Estimates, from a fitted model

Columns: ML-estimated band gap energy [eV]; ML-estimated enthalpy of formation [eV/atom]
CuAl0.13Ga0.87Te2: 1.4, -0.37
rhombohedral Ca<sub>2.85</sub>Sr<sub>0.15</sub>V<sub>2</sub>O<sub>8</sub> (No. 161): 3.5, -3.03
Cu<sub>4</sub>Bi<sub>6</sub>O<sub>13</sub>: 1.5, -1.15
HoBrWO<sub>4</sub>: 3.4, -2.70
SrMgZnN<sub>2</sub>: 2.2, -0.71
Fe<sub>1.6</sub>H<sub>0.4</sub>O<sub>3</sub>: 2.0, -1.54
Lu0.2Gd1.8Ge2O7: 5.3, -2.89
Ba<sub>1.6308</sub>Sr<sub>0.1812</sub>H<sub>2.618</sub>Br: 3.1, -1.20
Cs2SnI5.8Cl0.2: 1.3, -1.09
Ba<sub>10</sub>Ge<sub>16</sub>(B<sub>2</sub>O<sub>17</sub>)<sub>3</sub>: 5.1, -2.54
Fe<sub>2</sub>Se<sub>3</sub>: 0.76, -0.35
Ba<sub>3</sub>AsN: 1.1, -0.99
Ba<sub>7.2</sub>Mg<sub>1.8</sub>Ge<sub>3</sub>Sn<sub>2</sub>Se<sub>19</sub>: 1.9, -1.41
Mo<sub>0.11</sub>W<sub>0.89</sub>S<sub>2</sub>: 2.1, -0.91
K2Yb2CuAs2O10: 3.2, -2.34
C<sub>14</sub>H<sub>8</sub>Mn<sub>3</sub>N<sub>10</sub>S<sub>6</sub>: 3.1, 0.04
Gd4Se3O4: 1.8, -3.00
ordered SnSe<sub>0.5</sub>S<sub>0.5</sub>: 1.0, -0.49
Pd<sub>2</sub>Se<sub>3</sub>: 0.58, -0.29
Zn<sub>6</sub>Se<sub>0.5</sub>S<sub>4.5</sub>Cl<sub>2</sub>: 2.8, -1.08
Al<sub>0.15</sub>Cd<sub>0.85</sub>Sb<sub>0.1</sub>Te<sub>0.9</sub>: 1.4, -0.48
NiWS<sub>4</sub>: 0.8, -0.56
Cu<sub>3</sub>Bi<sub>5.7</sub>La<sub>0.3</sub>S<sub>10</sub>I: 0.8, -0.43
Gd<sub>2</sub>MgPtO<sub>6</sub>: 2.8, -2.78